## amorphous Y29.9Si8.4O61.7
ML-r2SCAN results
remark: a learned potential made the glass
formation energy: -3.47 eV/atom

## amorphous Si25.1Mg8.6Ta2.2O64.2
ML-r2SCAN results
remark: a learned potential made the glass
formation energy: -2.91 eV/atom

## amorphous Ta14.5Si12.5Mg5.9O67.1
ML-r2SCAN results
remark: a learned potential made the glass
formation energy: -2.95 eV/atom

## amorphous Y54Ta37Al9 oxide
ML-r2SCAN results
remark: a learned potential made the glass
formation energy: -3.35 eV/atom

## amorphous Al36Se4S60
ML-r2SCAN+D3 results
remark: a learned potential made the glass
formation energy: -1.10 eV/atom

## amorphous Si35.2Sr1.5O46.2N17.1
ML-r2SCAN results
remark: a learned potential made the glass
formation energy: -2.33 eV/atom

## amorphous germanium-arsenic-selenium-sulfur (19 at.% Ge, 23 at.% As, 24 at.% Se and 34 at.% S)
ML-r2SCAN+D3 results
remark: a learned potential made the glass
formation energy: -0.14 eV/atom

## amorphous Al58Si42 oxynitride with 36% N
ML-r2SCAN results
remark: a learned potential made the glass
formation energy: -2.29 eV/atom